Rough figures, taken from calculations and perturbed at random.

Note on a LaOCl/arsenene heterobilayer (remark: this method failed a lab check: barrier for holes): valence band step from LaOCl to arsenene with approximate r2SCAN+rVV10 with HSE06 band edges is 2.56 eV.
For a system consisting of an AlInAs₂(100) (P-4m2) [zincblende (110)]/Gd₃BiO₃(100) (C2/m) stack (remark: 4f levels left out), the approximate r2SCAN+rVV10 with HSE06 band edges conduction band step from Gd₃BiO₃ to AlInAs₂ is -0.19 eV.
For Se_Si at the a-Ti₀.₆₂(Si,Ge)0.38/Si₀.₅Ge₀.₅ contact (sample 2, plane 2, site 3, neighbors: 1 Ti, 2 Ge, 2 Si), we find the approximate HSE06 with spin–orbit coupling change in n-type Schottky barrier height to be -0.17 eV.
Our approximate HSE06 hybrid DFT estimate of the E_bind for n-type limit, E_F = E_c (positive if bound) for a nearest-neighbor Hf_Al–Hf_Al pair in theta-Al₂O₃ (remark: the host may rearrange around Hf_Al–Hf_Al(-2)) is about 0.7 eV.
The value we adopt for the approximate HSE06 hybrid DFT charge-state transition level (+2/+1) under the CBM of a nearest-neighbor S_O–Cu_Zn pair in ZnO (remark: Cu_Zn–S_O can rearrange into a lower defect) is about 1.64 eV.
Question: For the selenium dopant replacing germanium at site 1 of atomic plane 4 (coordinated by 4 Ge) at the interface between germanium and amorphous Ti₀.₅₀Ge₀.₅₀, sample 1, what is the change in n-type Schottky barrier height in approximate r2SCAN (VASP, relaxed, k points: 4)? Answer: about -0.70 eV.
Approximate r2SCAN+rVV10 with HSE06 band edges puts the conduction band step from CuCl to MgSc₂S₄ for a MgSc₂S₄(110) (Fd-3m)/CuCl(110) (F-43m) stack at -1.47 eV.
For a nearest-neighbor Ta_Hf–Si_Hf pair in ordered Hf₀.₅Zr₀.₅O₂ (Pc, ordered alloy phase) (remark: some electrons of Si_Hf–Ta_Hf(-2) may be the host's own), we find the approximate HSE06 hybrid DFT charge-state transition level (-1/-2) referenced to the VBM to be 5.23 eV.
The upper limit of the migration energy within the (0 0 1) plane that approximate r2SCAN meta-GGA assigns to interstitial argon diffusion in ordered crystalline InGaZnO₄ (neutral charge state) is 1.29 eV.
